Estimates for ideal, clean interfaces

Fm-3m ThGe (100) on a P6422 tantalum disilicide (0001) substrate
functional: estimated r2SCAN+rVV10
work of separation: 2.77 J/m2

P63/mmc copper(II) sulfide (0001) on a Fm-3m neodymium antimonide (100) substrate
functional: estimated r2SCAN+rVV10
work of separation: 1.46 J/m2

Pnma SRO (010) on a Pm-3m TbMg (110) substrate
functional: estimated r2SCAN+rVV10
work of separation: 4.71 J/m2

I-4 trinickel phosphide (100) on a R-3m RbTbSe2 (10-14) substrate
functional: estimated r2SCAN+rVV10
remark: this method failed a lab check: work of separation
work of separation: 1.34 J/m2

Pcca BiGaO3(100) on Pca21 ZrO2(100)
functional: estimated r2SCAN+rVV10
work of separation: 2.06 J/m2

Pm-3m trinickel silicide (100) on an I4/m Zr5Te4 (110) substrate
functional: estimated r2SCAN+rVV10
work of separation: 2.54 J/m2

P42/mnm magnesium fluoride (110) on a P4/nmm bismuth oxyiodide (001) substrate
functional: estimated r2SCAN+rVV10
work of separation: 0.17 J/m2

P63/mmc tungsten diboride (10-12) on a R-3c indium fluoride (0001) substrate
functional: estimated r2SCAN+rVV10
remark: this method failed a lab check: work of separation
work of separation: 1.2 J/m2